Values estimated by a neural network for real and hypothetical materials:

At the ML-DFT-HSE06 level, SrV2F12 [C2] shows an ion-clamped dielectric constant of 2.26.
According to ML-DFT-r2SCAN, neutral Vac_Se in Ag2CdSiTeSe3 [P1] (Se-rich regime) has a ΔEf of 2.00 eV.
According to ML-r2SCAN on a learned potential's paths, Th hopping between interstitial positions in ThC [P6_3mc] (ion charge: 3, path: the easiest) has a migration energy barrier of 0.68 eV.
At the ML-DFT-r2SCAN level, the Au5Sn–In2AsP(001) interface shows an interface energy E_int of 0.27 J m⁻².
According to ML-r2SCAN+rVV10 with HSE06 band edges, W(110) in contact with CaMoO4(112) has a Schottky barrier Φn of 0.65 eV.
According to ML-HSE06 + SOC, the interface of In0.625Ga0.375As0.875Sb0.125 with InP (substrate: InP(001)) (remark: this method failed a lab check) has a conduction band offset Ec(InP) − Ec(In0.625Ga0.375As0.875Sb0.125) of 0.37 eV.
According to ML-DFT-r2SCAN, the TaRh3–CdTe(001) interface has an interface energy E_int of 1.09 J m⁻².
According to ML-r2SCAN+rVV10, C7H5FO3 [P2_1/c] has a modulus of elasticity in shear of 6.9 GPa.
According to ML-r2SCAN+rVV10, Ba2HgNpS5 [Cmc2_1] has a formation energy of -1.79 eV atom⁻¹.
According to ML-r2SCAN+rVV10 with HSE06 band edges, tetragonal ZrS(001) deposited on cubic AlSb(110) (remark: this method failed a lab check) has a Schottky barrier Φn of 0.99 eV.
At the ML-DFT-r2SCAN level, a (0001) slab of Sb4Si2Te3 [P-3m1] shows a specific surface energy of 0.06 J m⁻².
At the ML-r2SCAN with HSE06 band edges level, C_Si in Ga4SiC4 [P6_3mc] (remark: further charges may be stable) shows a (0/+1) donor level above the valence band of 0.47 eV.